Estimates, from a fitted model

# ML-estimated Debye temperature [K]; ML-estimated bulk modulus [GPa]; ML-estimated volume per atom [Å³]; ML-estimated rigidity [GPa]; ML-estimated Young's modulus [gigapascals]
KNi₃O₂: 300, 60, 14.90, 28.7, 76
Nb2CoF12: 270, 19.2, 13.90, 16.0, 37.4
TiC₂ (titanium dicarbide): 860, 214, 9.55, 134, 328
NaAg₂Te₃Ga: 140, 26.7, 28.2, 8.6, 23.2
Sr₅In₄Bi₅: 150, 33.3, 33.5, 18.2, 46.2
Mg₂.₉₉Nd₀.₀₁Sb₂: 230, 38.3, 26.3, 15.6, 40.3
HfOsB: 410, 283, 13.07, 162, 392
TbH6Ir3S3: 270, 82, 12.17, 38.3, 97
Pt3S7: 260, 53, 18.38, 37.6, 91
CeMn₄In₈: 230, 66, 20.8, 37.5, 95
B₁₂N: 1300, 206, 7.29, 188, 446
Pr0.98Sb0.2025V0.6075Te1.21: 200, 52, 28.2, 28.3, 71
Lu₂MgSn₂: 250, 66, 25.0, 41.3, 102
I4/mmm HoCu₉.₅₇Ga₂.₄₃: 320, 122, 13.42, 50, 139
AuS2: 190, 34.5, 21.0, 18.1, 45.3
La3Bi4Pd3: 190, 77, 25.9, 27.1, 75